Surrogate-model predictions

Crystal; Symmetry; System; Functional; Remark; Result
GaAs; F-43m; Fe hopping via vacancies, zinc-blende, on Ga's site, paired with a vacancy of Ga, charge -5; estimated r2SCAN; -; hopping barrier for long-range diffusion 1.9 eV
monoclinic ZrO2; -; W in place of one Zr atom paired with Y in place of one Zr atom; ML-predicted HSE06; shallow levels aren't counted; energy of the -1/-2 transition above the valence band top 5.01 eV